Estimated by a model fitted to DFT

At the ML-estimated HSE06 level, N on C's site next to Pd on Si's site in 4H-SiC shows a pair binding energy for a Fermi level at the conduction band's bottom of 1.83 eV.